{"compound": "K2TiO2S", "space_group": "Cmcm", "system": "temperature: 300", "method": "ML-r2SCAN+rVV10", "isotopically pure average lattice thermal conductivity at 300 K (r2SCAN, BTE) [W/(m K)]": 2.79}
{"compound": "LiMgPO4", "space_group": "Pnma", "method": "ML-r2SCAN", "electronic contribution to the dielectric constant": 2.58}